ML estimates for known or invented materials:

Within ML-r²SCAN, ZnAl2GeN4 [C2] is found to have an ε(0) of 9.0.

Within ML-r²SCAN and r²SCAN+rVV10, ordered Mg0.5Cd0.5Se [Cm] is found to have an ε(0) of 8.0.